Machine-learning estimates, not calculations

We ran surrogate DFT-HSE06 on V(C)-mediated Cr(C) diffusion in 3C-silicon carbide in F-43m (neutral charge state) and found that its migration barrier is 5.48 eV.